{"formula": "Zr4MoCa2Si", "sg": "I4/mcm", "case": "(110) surface", "xc": "ML-r²SCAN", "surface energy per unit area [J/m^2]": 1.04}
{"formula": "ThSbTe", "sg": "P4/nmm, #129", "xc": "ML-r2SCAN+rVV10", "estimated VBM–CBM gap [eV]": 0.00}
{"formula": "L12 HfIr3(110)/cubic BeSe(111)A Schottky contact", "xc": "ML-r2SCAN+rVV10 with HSE06 band edges", "remark": "this method failed a lab check", "Ec − EF at the interface [eV]": 1.74}
{"formula": "Sc3Ga5CuGe2C", "sg": "Pnma, #62", "xc": "ML-r²SCAN", "plasma frequency ωp [eV]": 3.34}
{"formula": "Pm-3m Ca3PN(100) on Cmce P(010)", "xc": "ML-r2SCAN+rVV10", "remark": "this method failed a lab check", "interfacial work of separation [J/m^2]": 0.94}
{"formula": "Cs2SrCaBr6", "sg": "P6_3/mmc, #194", "xc": "ML-HSE06", "estimated VBM–CBM gap [eV]": 5.61}
{"formula": "melt-quenched amorphous Ta-K-Si (44 at.% K and 12 at.% Si, balance Ta)", "xc": "ML-r²SCAN", "remark": "a learned potential made the glass", "energy of formation [eV/atom]": 0.05}
{"formula": "amorphous Fe52B24Mo24", "xc": "ML-r²SCAN", "remark": "a learned potential made the glass", "density ρ [g/cm³]": 8.03}
{"formula": "Li3Ga2AsS7", "sg": "I-4, #82", "case": "Li vacancy migration, ion charge: 1, path: the easiest", "xc": "ML-r2SCAN on a learned potential's paths", "diffusion energy barrier [eV]": 0.61}
{"formula": "ML MoTe2 in contact with HfSiS", "xc": "ML-r2SCAN+rVV10 with HSE06 band edges", "remark": "this method failed a lab check", "Ec − EF at the interface [eV]": 1.00}
{"formula": "rhombohedral Ga7Te10(01-12) deposited on cubic C(100)", "xc": "ML-r2SCAN+rVV10", "remark": "this method failed a lab check", "interfacial work of separation [J/m^2]": 1.74}
{"formula": "I4/mmm HfH2(101) on P63/mmc BN(0001)", "xc": "ML-r2SCAN+rVV10", "remark": "this method failed a lab check", "interfacial work of separation [J/m^2]": 0.36}